Surrogate-model predictions

ML-HSE gives F on O's site next to Nb on Hf's site in monoclinic HfO2 in P21/c an E_bind for Fermi level in the middle of the gap (positive if bound) of -0.31 eV.
ML-predicted HSE predicts that the complex formed by a Se substitutional on O and an interstitial H atom (Se_O–H_i) in quartz (SiO2) in P3221 has an E_bind for Se_O[0] + H_i[1-] -> (Se_O–H_i)[1-] (positive if bound) of 0.56 eV.